Machine-learning estimates, not calculations

3C-SiC, Pd_C substitution next to substitutional sulfur on the carbon sublattice by surrogate HSE06 -> charge-conserving binding energy for Pd_C(-1) + S_C(+2) → Pd_C–S_C(+1) 0.81 eV